At the ML-r²SCAN+rVV10 level, K (110) in contact with B-terminated ScB2 (0001) (remark: this method failed a lab check) shows a work of separation of 1.92 J/m^2.

At the ML-HSE06 with spin–orbit coupling level, In0.4375Ga0.5625As/In0.5625Al0.4375As0.625P0.375 on Al0.4375Ga0.5625As(001) (remark: this method failed a lab check) shows a conduction-band edge of the second layer above that of the first layer of 0.53 eV.

At the ML-r2SCAN level, HfAl3C6N12 (P312, #149) shows a formation enthalpy of -0.51 eV atom⁻¹.

According to ML-r2SCAN, barium zirconium borate (BaZr(BO3)2) (P2_1/m, #11) has an effective mass of a hole (m*h) of 2.53 m_0.

According to ML-r2SCAN, the ErAu2/CdZnTe2 (110) metal-semiconductor junction has a specific interfacial energy of 0.20 J/m^2.

According to ML-r2SCAN, the (20-1) facet of Pt2CoSe6 (C2/m, #12) has an E_ads(H) from r2SCAN of 0.02 eV.

At the ML-r²SCAN with HSE06 band edges level, the point defect Cl_O in BeZn2O3 (Imm2, #44) (remark: further charges may be stable) shows an acceptor ionization energy (0/-1) of 3.82 eV.

At the ML-r²SCAN+rVV10 level, Y7LiSr3TeS8 (C2, #5) shows a bulk elastic modulus of 73 GPa.